Compound, Space group, Case, Method, Remark, Result
amorphous Ge46Si10Sb9S35, -, -, an ML model of a learned potential, -, density 3.72 g/cm3
Sc₁₅YGe₃₂, Cm, -, ML-DFT (r2SCAN), -, E_f -0.55 eV atom⁻¹
In0.1875Ga0.8125Sb/Si on InP(001), -, -, ML-HSE06 + SOC, this method failed a lab check, conduction-band offset (Si minus In₀.₁₈₇₅Ga₀.₈₁₂₅Sb) -0.80 eV
Mn5Sb3S, P63/mcm, -, ML-DFT (r2SCAN), -, E_f -0.28 eV atom⁻¹
PtCs₃, P6₃/mcm, "neutral Cs vacancy defect (v_Cs), Cs-rich", ML-DFT (r2SCAN), -, formation energy E_f 0.82 eV
CrLaF₇, P2₁/c, -, ML-r2SCAN+U, without LO-TO splitting, ω_max(Γ) 678 cm^-1
Y₇O₂N₅, C2/m, -, ML-DFT (PBEsol), -, rigidity modulus 120 GPa
Tc3Pt on amorphous ZrO2, -, -, ML-DFT (r2SCAN), a learned potential made the glass; this method failed a lab check, effective workfunction Φ_eff 4.41 eV
GaHg₂O₄, I4/mmm, -, ML-DFT (r2SCAN), -, E_f -0.75 eV atom⁻¹
CuSr₃Ge₃, C2/m, -, ML-DFT (r2SCAN), -, predicted E_gap 0.00 eV
Co(0001) on BeAl2O4(101) (olivine structure), -, -, ML-r2SCAN+rVV10 with HSE06 band edges, -, n-type Schottky barrier height 4.60 eV
NbPd₃–AlP (001) interface, -, -, ML-r2SCAN with HSE06 band edges, this method failed a lab check, n-type Schottky barrier height 0.76 eV